Properties predicted by machine learning (not calculations)

Formula; Space group; Functional; Estimated band gap [eV]
Sc6Zn3CuTcAg; P4/mmm; ML-r2SCAN meta-GGA; 0.0
orthorhombic HfTlSi; Pnma, orthorhombic; ML-DFT (PBEsol); 0.0
orthorhombic In3NiBi3Rh; Cmcm, orthorhombic; ML-r2SCAN meta-GGA; 0.0
orthorhombic LaNi3Ga; Imma, orthorhombic; ML-r2SCAN meta-GGA; 0.0
orthorhombic Ta3RhB7; Cmcm, orthorhombic; ML-r2SCAN meta-GGA; 0.0
monoclinic Ba2MgTaAg3MoO10; Cm, monoclinic; ML-r²SCANh; 2.5
orthorhombic InBi2AsSe2; Pmm2, orthorhombic; ML-r²SCAN+rVV10; 0.0
LiAlSe2; Cc; ML-r2SCAN meta-GGA; 3.5
hexagonal La3AlGa2Cu6Ge3; P-6m2, hexagonal; ML-r2SCAN meta-GGA; 0.0
hexagonal Ba2Sc3TaNiS8; P-62m, hexagonal; ML-r2SCAN meta-GGA; 0.1
monoclinic Y3NiHfN5; Cm, monoclinic; ML-r2SCAN meta-GGA; 0.3
hexagonal Hf2Mn8AlFe2Sn3; P6/mmm, hexagonal; ML-r2SCAN meta-GGA; 0.0